Formula, Symmetry, Theory, Remark, Result
β-Al0.25Ga1.75O3/β-Al1.25In0.25Ga0.5O3 on β-AlIn0.25Ga0.75O3(001), -, an ML model of a dielectric-dependent hybrid with spin–orbit coupling, this method failed a lab check, conduction band discontinuity ΔEc (positive if higher in β-Al₁.₂₅In₀.₂₅Ga₀.₅O₃) 0.46 eV
RbNa2NbO4, P21/m, ML-r²SCAN, -, shear elastic modulus 18.6 GPa